Estimates, from a fitted model

For each compound: ML-estimated band gap [eV]; ML-estimated hardness [HV]; ML-estimated bulk modulus [GPa]; ML-estimated total thermal conductivity [W/m·K]; ML-estimated Debye temperature [kelvin]
CsBa0.9Zn0.1AsS4, 2.9, 140, 20, 0.78, 173
Ba4Ge2.2Hf0.8S9F2, 2.7, 260, 41, 0.80, 245
LiP2Pt, 0.65, 583, 110, 6.3, 322
SbCl (C2/m), 1.4, 78, 18, 1.3, 150
SrZnS0.95Se0.05H, 2.7, 310, 48, 2.0, 317
SrTiSeS2, 0.45, 210, 60, 0.68, 274
MgBaGeSe4 (Fdd2), 2.5, 230, 31, 0.9, 203
AgGa2PS2, 2.2, 370, 69, 1.3, 291
Al2Sr3B9, 1.1, 1600, 120, 12, 683
Cu2CdGeS3.8Se0.2, 1.9, 320, 76, 1.9, 294
In2BeS4, 2.8, 310, 62, 3.1, 280
SrMn0.9Ti0.1O3 (C2221), 2.3, 790, 130, 2.4, 487
Ba2MnAg1.81Rb0.05Se2O2, 1.2, 240, 60, 1.2, 211
TmNdS3, 2.3, 330, 80, 1.4, 283
PtTa2Se2S4, 0.73, 280, 55, 7.8, 216
AgSb2I7, 1.9, 59, 15, 0.30, 113
GaAgCd2Te4, 1.2, 130, 40, 1.4, 168
In0.53Ga0.37Al0.1As0.98P0.02, 1.0, 490, 67, 4.7, 281
GaCsH4, 5.8, 100, 9, 1.8, 161
Bi2CI2O11, 3.4, 240, 46, 0.9, 231
MnIn2(SN)2, 1.3, 440, 77, 4.7, 293
Mo3MnRb2O11, 2.5, 310, 32, 1.6, 251
BaLi2S2O8, 7.9, 220, 45, 1.8, 386
Dy0.98Yb0.02BrO, 5.3, 280, 46, 3.2, 234
TiBaO18I6, 3.4, 290, 36, 1.0, 248
BaNaTm0.06B0.94O3, 5.2, 420, 71, 1.4, 358
Al0.2Ga0.8AgSe2, 1.9, 210, 54, 0.62, 201
HgSnTl4K2I12, 1.8, 56, 12, 0.21, 95.7
Cu3Nb2Se11N, 1.1, 250, 30, 1.5, 201
RbNb3Se2O12, 3.5, 460, 57, 1.6, 332
ZnScCsSe3, 2.1, 200, 29, 1.0, 196
Rb0.9K0.1Er2Cu3S5, 2.2, 280, 64, 1.1, 278